Estimated by a model fitted to DFT

ML-predicted r2SCAN+rVV10 predicts that BaTe2(101) (I4/mcm) grown on BaTiF6(11-20) (R-3m) has a work per unit area to separate the interface into two free surfaces of 0.48 J m-2.
ML-predicted r2SCAN+rVV10 gives SrNbO3(010) (Pnma) grown on SrGa4(101) (I4/mmm) a work per unit area to separate the interface into two free surfaces of 1.52 J m-2.
ML-predicted r2SCAN+rVV10 gives I4/mmm TiAl3(101) on Ibam Ti6Ge5(110) a work per unit area to separate the interface into two free surfaces of 3.12 J m-2.
ML-predicted r2SCAN+rVV10 predicts that Fm-3m Ir(100) on I-4 Zr3Te(110) has a work per unit area to separate the interface into two free surfaces of 6.35 J m-2.
ML-predicted r2SCAN+rVV10 gives Gd2BiO2(001) (I4/mmm) grown on MgAl2O4(100) (Fd-3m) (remark: this method failed a lab check: work of separation) a work per unit area to separate the interface into two free surfaces of 2.25 J m-2.
ML-predicted r2SCAN+rVV10 gives Ta2Ni(110) (I4/mcm) grown on MgSiAs2(001) (I-42d) (remark: this method failed a lab check: work of separation) a work per unit area to separate the interface into two free surfaces of 3.32 J m-2.
ML-predicted r2SCAN+rVV10 predicts that P21/c MoO2(10-1) on P63mc MoN(11-20) has a work per unit area to separate the interface into two free surfaces of 2.84 J m-2.
ML-predicted r2SCAN+rVV10 predicts that LaS(100) (Fm-3m) grown on SrCuAs(10-10) (P63/mmc) (remark: this method failed a lab check: work of separation) has a work per unit area to separate the interface into two free surfaces of 1.12 J m-2.
ML-predicted r2SCAN+rVV10 gives C(110) (Fd-3m) grown on Ga2O3(10-11) (R-3c) a work per unit area to separate the interface into two free surfaces of 1.99 J m-2.
ML-predicted r2SCAN+rVV10 predicts that InVO4(010) (Cmcm) grown on MgBr2(0001) (P-3m1) has a work per unit area to separate the interface into two free surfaces of 0.17 J m-2.
ML-predicted r2SCAN+rVV10 predicts that CdP2(100) (Pna21) grown on SrMoO4(001) (I41/a) has a work per unit area to separate the interface into two free surfaces of 0.59 J m-2.
ML-predicted r2SCAN+rVV10 predicts that Ru(0001) (P63/mmc) grown on AgAlTe2(101) (I-42d) (remark: this method failed a lab check: work of separation) has a work per unit area to separate the interface into two free surfaces of 1.94 J m-2.
ML-predicted r2SCAN+rVV10 gives ScB12(111) (Fm-3m) grown on Ni(110) (Fm-3m) a work per unit area to separate the interface into two free surfaces of 5.06 J m-2.
ML-predicted r2SCAN+rVV10 gives Cmcm YGe3(010) on P63/mmc Tc(10-10) a work per unit area to separate the interface into two free surfaces of 4.11 J m-2.
ML-predicted r2SCAN+rVV10 gives TiPtGe(110) (F-43m) grown on BaTiO3(100) (Amm2) a work per unit area to separate the interface into two free surfaces of 2.03 J m-2.
ML-predicted r2SCAN+rVV10 predicts that MoSi2(110) (I4/mmm) grown on PdHg(101) (P4/mmm) has a work per unit area to separate the interface into two free surfaces of 2.41 J m-2.